{"compound": "monolayer ZrNCl on PtTe", "method": "ML-r2SCAN+rVV10 with HSE06 band edges", "remark": "this method failed a lab check", "n-SBH [eV]": 0.29}
{"compound": "TiS₂/MoS₂ monolayer", "method": "ML-r2SCAN+rVV10 with HSE06 band edges", "remark": "this method failed a lab check", "n-SBH [eV]": 1.61}
{"compound": "Ti(101̄1)/MoSSe monolayer (Se side down)", "method": "ML-r2SCAN+rVV10 with HSE06 band edges", "remark": "this method failed a lab check", "n-SBH [eV]": 0.94}
{"compound": "Ni(111)/InSe monolayer", "method": "ML-r2SCAN+rVV10 with HSE06 band edges", "remark": "this method failed a lab check", "n-SBH [eV]": 0.35}
{"compound": "monolayer ZrSe3 on TiTe2", "method": "ML-r2SCAN+rVV10 with HSE06 band edges", "remark": "this method failed a lab check", "n-SBH [eV]": 0.46}
{"compound": "Rh(111)/MoSe₂ monolayer", "method": "ML-r2SCAN+rVV10 with HSE06 band edges", "remark": "this method failed a lab check", "n-SBH [eV]": 0.92}
{"compound": "TiN(100)/ZrSe₃ monolayer", "method": "ML-r2SCAN+rVV10 with HSE06 band edges", "remark": "this method failed a lab check", "n-SBH [eV]": 0.34}
{"compound": "Pd(111)/BiOCl monolayer", "method": "ML-r2SCAN+rVV10 with HSE06 band edges", "remark": "this method failed a lab check", "n-SBH [eV]": 0.07}
{"compound": "monolayer PtTe2 on Sn(101)", "method": "ML-r2SCAN+rVV10 with HSE06 band edges", "remark": "this method failed a lab check", "n-SBH [eV]": 0.70}
{"compound": "ZrC(100)/GaS monolayer", "method": "ML-r2SCAN+rVV10 with HSE06 band edges", "remark": "this method failed a lab check", "n-SBH [eV]": 0.35}
{"compound": "Tl(0001)/BiOBr monolayer", "method": "ML-r2SCAN+rVV10 with HSE06 band edges", "remark": "this method failed a lab check", "n-SBH [eV]": -0.52}
{"compound": "ZrSiS/PtSe₂ monolayer", "method": "ML-r2SCAN+rVV10 with HSE06 band edges", "remark": "this method failed a lab check", "n-SBH [eV]": 0.83}